AlVO4 (P2/c), Si on Al's site
functional: ML-DD-RSH-CAM
remark: further charges may be stable
(+/0) level relative to the valence band maximum: 2.4 eV

NaAuO2 (P21/c), interstitial Na
functional: ML-r²SCAN with HSE06 band edges
remark: further charges may be stable
(+/0) level relative to the valence band maximum: 2.4 eV